Machine-learning estimates, not calculations

ML-estimated HSE06 run on θ-Al2O3, C on O's site next to Li on Al's site finished: binding energy associated with C_O(+3) + Li_Al(-1) → C_O–Li_Al(+2) = 5.33 eV
surrogate HSE06 run on wurtzite GaN (space group P63mc), F on N's site next to Sn on Ga's site finished: binding energy (positive if they attract) (between neutral defects) = 1.11 eV
surrogate HSE06 run on zinc-blende ZnSe (space group F-43m), W at a site normally held by Zn in the first coordination shell of the F-on-Se substitution finished: binding energy (Fermi level at mid-gap) = 0.27 eV
surrogate HSE06 run on bixbyite In2O3 (space group Ia-3), Mg_In-Na_In complex finished: binding energy (positive if they attract) (between neutral defects) = 1.22 eV